K₂LiAlAs₂ (potassium lithium aluminum arsenide) [Ibam] | ML-r²SCAN+rVV10 | predicted band gap 2.02 eV
Ca-Cs-Mg-Al compound CaCsMgAl [P4mm] | ML-r2SCAN | predicted band gap 0.00 eV
Mg₃VO₄ (magnesium vanadium oxide) [P2/c] | ML-r2SCAN | predicted band gap 2.13 eV
KNi4Sc16Bi4Te16 [P2/m] | ML-r²SCAN+rVV10 | predicted band gap 0.00 eV